Output of a DFT surrogate:

ML-DFT-PBEsol run on monoclinic Ga2 Mg1 S5 Sr2 Te1 in P2_1/c finished: modulus of elasticity in shear = 22.2 GPa
ML-r²SCAN+rVV10 run on monoclinic S3 Sn1 Sr1 in P2_1/c finished: modulus of elasticity in shear = 14.9 GPa
ML-r²SCAN+rVV10 run on Rb2Mn3Se4 in Ibam finished: modulus of elasticity in shear = 15.3 GPa
ML-DFT (r2SCAN) run on Mg2HgF6 in P42/mnm finished: modulus of elasticity in shear = 32.4 GPa
ML-DFT (r2SCAN) run on GaSeF in P4/nmm finished: modulus of elasticity in shear = 20.1 GPa
ML-r²SCAN+rVV10 run on orthorhombic As7 In4 Rb9 in Cmce finished: modulus of elasticity in shear = 10.4 GPa
ML-DFT (r2SCAN) run on trigonal Al2 Ca1 La1 Si2 in P-3m1 finished: modulus of elasticity in shear = 50 GPa
ML-DFT (r2SCAN) run on triclinic Co1 H6 Ni3 in P1 finished: modulus of elasticity in shear = 43.8 GPa
ML-DFT (r2SCAN) run on Mg2RhSb3O10(OH)2 in P-1 finished: modulus of elasticity in shear = 64 GPa
ML-DFT (r2SCAN) run on orthorhombic Al2 Ca2 O5 in Pbam finished: modulus of elasticity in shear = 80 GPa
ML-DFT (r2SCAN) run on orthorhombic Mn2 Ni1 Sb1 in Pmn2_1 finished: modulus of elasticity in shear = 36.6 GPa
ML-DFT (r2SCAN) run on monoclinic Cr12 Mo1 N24 Sc3 in Cm finished: modulus of elasticity in shear = 160 GPa
ML-DFT (r2SCAN) run on cubic ordered Zr0.25Hf0.75FeSb in P-43m finished: modulus of elasticity in shear = 71 GPa
ML-DFT (r2SCAN) run on hexagonal Al2 N1 Sr1 in P6_3/mmc finished: modulus of elasticity in shear = 42.0 GPa
ML-DFT (r2SCAN) run on Sc2Mn3Co in P-3m1 finished: modulus of elasticity in shear = 54 GPa
ML-DFT (r2SCAN) run on orthorhombic O9 Ta2 Ti2 in Amm2 finished: modulus of elasticity in shear = 68 GPa